Calculated results with some random noise added

[approximate HSE06] monoclinic zirconium(IV) oxide, F-F pair (F_i–F_i) (remark: the host may rearrange around F_i–F_i(0); the host may rearrange around F_i(0); F_i can rearrange into a lower defect): binding energy (positive if they attract) (between neutral defects) = 2.06 eV
[approximate HSE06] InGaZnO4 (P2/m), Zn on Ga's site next to a vacancy of Ga, an ordered alloy (remark: the host may rearrange around Zn_Ga–v_Ga(0); the host may rearrange around v_Ga(0); v_Ga can rearrange into a lower defect): binding energy (positive if they attract) (between neutral defects) = 1.25 eV
[approximate HSE06] corundum (aluminum(III) oxide), Cl-La pair (ClO–LaAl) (remark: Cl_O–La_Al(-1) has rearranged away from the named sites; the host may rearrange around Cl_O–La_Al(-1); the host may rearrange around Cl_O(-1)): binding energy (positive if they attract) (Cl_O(-1) + La_Al(0) → Cl_O–La_Al(-1)) = 0.69 eV
[approximate HSE06] wurtzite GaN (P63mc), Al on Ga's site next to interstitial Li: binding energy (positive if they attract) (Fermi level at mid-gap) = -0.16 eV
[approximate HSE06] 4H-carborundum, B-P pair (BC–PC): binding energy (positive if they attract) (B_C(0) + P_C(+1) → B_C–P_C(+1)) = 0.03 eV
[approximate HSE06] bixbyite In2O3 (Ia-3), Zn on In's site next to Zr on In's site (remark: the host may rearrange around Zn_In(+1)): binding energy (positive if they attract) (Zn_In(+1) + Zr_In(+1) → Zn_In–Zr_In(+2)) = 0.2 eV
[approximate HSE06] monoclinic hafnium(IV) oxide (P21/c), Lu-Mg pair (LuHf–MgHf) (remark: the host may rearrange around Lu_Hf–Mg_Hf(0)): binding energy (positive if they attract) (between neutral defects) = 0.99 eV
[approximate HSE06] zinc-blende InP (F-43m), Se on P's site next to Sn on In's site: binding energy (positive if they attract) (between neutral defects) = -0.59 eV
[approximate HSE06] diamond cubic Si (Fd-3m), Ga on Si's site next to interstitial H: binding energy (positive if they attract) (Ga_Si(-1) + H_i(+1) → Ga_Si–H_i(0)) = 0.97 eV
[approximate HSE06] CuAu-I ordered GaInAs2, Sn-H pair (Sn_In–H_i), an ordered alloy: binding energy (positive if they attract) (Fermi level at the conduction band's bottom) = 0.17 eV
[approximate HSE06] c-boron monoarsenide, As-vacancy pair (AsB–VB): binding energy (positive if they attract) (between neutral defects) = 2.63 eV
[approximate HSE06] β-gallium sesquioxide, Ge-H pair (Ge_Ga–H_i): binding energy (positive if they attract) (Ge_Ga(+1) + H_i(+1) + 2 e⁻ → Ge_Ga–H_i(0)) = 0.69 eV